Machine-learning estimates, not calculations

* film of VRh3(110) on dimolybdenum boride (101): surrogate r²SCAN+rVV10 work of separation 6.2 J/m²
* film of tantalum dioxide (101) on YZn(110): surrogate r²SCAN+rVV10 work of separation 2.1 J/m²
* film of diniobium carbide (100) on magnesium silicon nitride (010): surrogate r²SCAN+rVV10 (remark: this method failed a lab check: work of separation) work of separation 2.4 J/m²
* film of Ni3Sn4(001) on chromium nitride (100): surrogate r²SCAN+rVV10 (remark: this method failed a lab check: work of separation) work of separation 1.8 J/m²
* film of Fe3Al2Si4(001) on thulium(10-10): surrogate r²SCAN+rVV10 work of separation 3.7 J/m²
* sinoite-structured disilicon dinitride oxide (010) with a lanthanum(001) overlayer: surrogate r²SCAN+rVV10 (remark: this method failed its lab check) work of separation 2.7 J/m²
* Pm-3m TaIr3(100) on Im-3m Li(100): surrogate r²SCAN+rVV10 work of separation 3.4 J/m²
* rutile-structured tin dioxide (100) with an osmium(0001) overlayer: surrogate r²SCAN+rVV10 (remark: this method failed a lab check: a work of adhesion's change between two substrates) work of separation 1.9 J/m²
* film of platinum manganese (001) on CdZnTe2(001) [zincblende (100)]: surrogate r²SCAN+rVV10 (remark: this method failed a lab check: work of separation) work of separation 1.7 J/m²
* film of mercuric fluoride (100) on barium hydride chloride (001): surrogate r²SCAN+rVV10 work of separation 0.9 J/m²
* Fm-3m Li2O(111) on P63mc CdSe(0001)A: surrogate r²SCAN+rVV10 work of separation 0.5 J/m²
* Fm-3m HfN(100) on Fm-3m Yb(111): surrogate r²SCAN+rVV10 work of separation 1.7 J/m²
* P21/m NbSe3(10-1) on Pm-3n Nb3Pt(110): surrogate r²SCAN+rVV10 work of separation 2.5 J/m²
* film of In6WO12(11-20) on lithium peroxide (0001): surrogate r²SCAN+rVV10 work of separation 1.4 J/m²
* film of ditantalum boride (211) on platinum(111): surrogate r²SCAN+rVV10 work of separation 5.8 J/m²
* film of AuZn(110) on RbTbS2(10-14): surrogate r²SCAN+rVV10 (remark: this method failed a lab check: work of separation) work of separation 0.8 J/m²
* Fm-3m InTe(111) on I-42d AgGaTe2(101): surrogate r²SCAN+rVV10 (remark: this method failed a lab check: work of separation) work of separation 0.6 J/m²
* film of Nb3Pt(111) on InSbS3(001): surrogate r²SCAN+rVV10 (remark: this method failed a lab check: work of separation) work of separation 3.2 J/m²
* film of magnesium(0001) on barium oxide (100): surrogate r²SCAN+rVV10 (remark: this method failed a lab check: work of separation) work of separation 0.6 J/m²
* Pm-3m Ni3Ge(111) on Pm-3m YB6(111): surrogate r²SCAN+rVV10 work of separation 2.7 J/m²
* film of praseodymium hexaboride (111) on lead chlorofluoride (001): surrogate r²SCAN+rVV10 (remark: this method failed a lab check: work of separation) work of separation 0.4 J/m²
* film of Ti2AlN(0001) on Sr3BiN(100): surrogate r²SCAN+rVV10 (remark: this method failed a lab check: work of separation) work of separation 2 J/m²
* P63/mmc Ru(10-10) on Fd-3m Ge(100): surrogate r²SCAN+rVV10 (remark: this method failed a lab check: work of separation) work of separation 3.6 J/m²
* film of diniobium carbide (100) on monoclinic bismuth vanadate (11-1): surrogate r²SCAN+rVV10 (remark: this method failed a lab check: work of separation) work of separation 2.4 J/m²
* film of Pd7Se4(110) on phosphorus(010): surrogate r²SCAN+rVV10 (remark: this method failed a lab check: work of separation) work of separation 1.3 J/m²
* film of discandium carbide (0001) on vanadium monoboride (010): surrogate r²SCAN+rVV10 work of separation 3.7 J/m²
* film of dysprosium dihydride (110) on RbSmSe2(10-14): surrogate r²SCAN+rVV10 (remark: this method failed a lab check: work of separation) work of separation 0.9 J/m²
* film of NbGa3(101) on PrCd(100): surrogate r²SCAN+rVV10 work of separation 2.8 J/m²
* film of PtIn2(111) on YCu5(0001): surrogate r²SCAN+rVV10 work of separation 2.1 J/m²
* film of zirconium tritelluride (001) on magnesium orthogermanate (110): surrogate r²SCAN+rVV10 (remark: this method failed a lab check: work of separation) work of separation 0.4 J/m²
* film of hafnium diboride (10-11) on sodium sulfide (111): surrogate r²SCAN+rVV10 (remark: this method failed a lab check: work of separation) work of separation 0.6 J/m²
* film of rubidium auride oxide (110) on ScAuSn(110): surrogate r²SCAN+rVV10 work of separation 1.4 J/m²